Estimates, from a fitted model

For each compound: ML-estimated Young's modulus [GPa]; ML-estimated volume per atom [Å³]; ML-estimated hardness [GPa]; ML-estimated bulk modulus [gigapascals]; ML-estimated coefficient of thermal conductivity [W/(m K)]
Ti0.95C0.05N0.98, 470 9.56 23.2 309 48.1
monoclinic Er0.667Ho0.3335Lu0.667O7Si2Yb0.3335 [C2/m, monoclinic], 190 12.79 10.6 158 4.24
Ti0.36Ta0.43O0.0084V0.2016C, 503 10.47 35.2 286 18.4
Cr4F2N7, 200 10.16 12.9 124 9.5
Au2MgB2 [Cmmm], 150 12.99 7.1 142 34.3
La0.85Co0.15, 34 33.1 0.97 29.7 1.06
Ti0.93Ta0.07C, 470 10.58 30.3 249 36.2
AsTiV, 200 15.08 7.0 141 9.4
Fe3InN, 240 11.72 8.5 179 7.5
TiTe2Pt2, 75 21.3 2.90 71 1.45
Al2Nb7Si6C2, 280 14.52 5.7 175 17.3
CdMn3, 130 15.52 3.78 81 10.6
Al7Zr3C7N3, 320 11.28 15.7 193 11.9
Ni2AlB2, 250 9.28 13.6 191 33.5
Ca2In2O5, 130 14.10 6.8 125 4.42
Fe2.7Ge1.3N0.95, 180 11.31 6.7 172 6.9
NbTiTaHfGe4, 220 16.68 6.1 153 11.1